Surrogate-model predictions

Li (110) bonded to MoSi-terminated Mo3Si (001) by ML-estimated r2SCAN+rVV10 (remark: this method has passed no lab check, and failed one on pairs that react) => separation work 2.12 J m⁻²
P6/mmm ScB2 (0001) on I-4 Zr3Te (110) by ML-estimated r2SCAN+rVV10 => ideal work of separation (W_sep) 7.52 J m⁻²
P4/mmm PdHg(110) on Pbcn W2C(111) by ML-estimated r2SCAN+rVV10 => ideal work of separation (W_sep) 2.84 J m⁻²
I4/mcm Hf2Si (101) on P-3m1 TiTe2 (0001) by ML-estimated r2SCAN+rVV10 => ideal work of separation (W_sep) 1.42 J m⁻²